Crystal & Symmetry & Functional & Result \\
\hline
Ir$_{2}$O$_{7}$Y$_{2}$ & No. 4 & ML-r2SCAN & size of the spin polarisation at Fermi level 33.4 % \\
IrTa$_{3}$Y & No. 19 & ML-r2SCAN & Poisson ratio 0.339 \\